Surrogate-model predictions for real and hypothetical materials (not simulated directly):

YAuSnS3 in Cmcm, S vacancy, in the growth that favours it most by ML-r2SCAN with HSE06 band edges (remark: further charges may be stable) → formation energy with Fermi level at valence band top (charge +2) 1.07 eV
rhombohedral TlLaO$_2$ in #166 by ML-r2SCAN → hole mass (in the ab plane) 0.86 m_e
Ba4MgCd3F16 in P21/c by ML-r2SCAN shifted to the HSE06 gap → birefringence at 589 nm 0.0062
Ca4GeAs4 in P-421c by ML-r2SCAN+rVV10 → density 3.91 g/cm³
hexagonal Zr$_3$Cu$_4$Sn$_2$ in #189 by ML-r2SCAN → colour CIELAB (L*) 76.9
orthorhombic SrRu$_2$Ge$_2$ in #70 by ML-r2SCAN → hydrostatic bulk modulus 110 GPa
Bi2TeSe2 in R3m by ML-r2SCAN and r2SCAN+rVV10 → electronic polarisability 32.3 Å³ per formula unit
cubic Mg$_3$Mn$_6$Ga$_9$Ge$_4$Ir$_8$ in #221 by ML-r2SCAN → resistivity times mean free path 26.2 ×10⁻¹⁶ Ω m²
Mg6InGa2 in C2/m by ML-r2SCAN → lowest plasmon 11.9 eV
Co4Ni3B2Se12 in P4/nmm by ML-r2SCAN → reflectance (550 nm) 47.8 %
trigonal K$_2$SO$_3$ in #164 by ML-r2SCAN → zero point energy 60.4 meV/atom
tetragonal Gd$_2$Ni$_{11}$P$_7$Ir$_{12}$ in #124 by ML-r2SCAN → reflectance (450 nm) 51.0 %
cubic MnCu$_4$In in #216 by ML-r2SCAN → reflectance (550 nm) 64.1 %
monoclinic C$_4$H$_2$KAs$_5$O$_6$ in #14 by ML-r2SCAN+rVV10 shifted to the HSE06 gap → Abbe number 17.5
Ti5Mn7 in P-3m1 by ML-r2SCAN → interband ε2 (1 eV) 39.2
tetragonal CuCd$_2$InSe$_4$ in #121 by ML-r2SCAN+rVV10 shifted to the HSE06 gap → birefringence at 589 nm 0.090
Ce2Pd3Si3 in Pmmn by ML-r2SCAN → hydrostatic bulk modulus 113 GPa
CaMn3Zn15Pd15 in Amm2 by ML-r2SCAN → density 9.3 g/cm³
tetragonal LaAgIn$_5$ in #123 by ML-r2SCAN → interband ε2 (1.25 eV) 35.8
Pnnm FeAs2(101) on I41/amd BaCu2O2(100) by ML-r2SCAN+rVV10 with HSE06 band edges → conduction offset (film less substrate) -0.50 eV
P63/mmc Mg(0001) on Fd-3m Fe3O4(100) by ML-r2SCAN+rVV10 → contact potential -0.78 eV
orthorhombic Mn$_3$FeTi$_4$ in #47 by ML-r2SCAN → magnetisation 0.349 T
monoclinic Ca$_2$Sc$_{13}$AlMo$_2$N$_{15}$ in #5 by ML-r2SCAN → reflectance (650 nm) 46.3 %
Ge8MgY2 in C2/m by ML-r2SCAN → reflectance (450 nm) 54.5 %
hexagonal NbTaRu$_6$ in #187 by ML-r2SCAN → interband ε2 (1 eV) 51.4
PtHfAuIn in P-42c by ML-r2SCAN → universal anisotropy index 8.1
monoclinic RbZn(HSeO$_3$)$_2$Cl in #13, at a temperature of 300 K by ML-r2SCAN → median speed (heat carriers) 1.78 km/s
orthorhombic CsGeO(PO$_4$) in #33 by ML-r2SCAN shifted to the HSE06 gap → onset of direct absorption at 10 per μm 7.20 eV
PbFCl-type BaHCl (001)/cubic ZrO$_2$ (111) heterostructure by ML-r2SCAN+rVV10 with HSE06 band edges → conduction offset (film less substrate) 0.78 eV
rhombohedral BaIrAg$_2$Al$_4$ in #166 by ML-r2SCAN → plasmonic quality −ε1/ε2 at 633 nm 0.23
SrFe2Cu4Ge4 in Cmmm by ML-r2SCAN → reflectance (650 nm) 53.5 %
tetragonal Ca$_2$NiAu$_3$Ge$_4$ in #115 by ML-r2SCAN → mean interband ε2 from 800 to 2500 nm 32.4